Estimates for ideal, clean interfaces

surrogate r2SCAN+rVV10 predicts that the Ta$_2$Ni(110) [I4/mcm]/Y$_5$Ge$_3$(0001) [P6$_3$/mcm] interface has a separation work of 3.62 J/m2.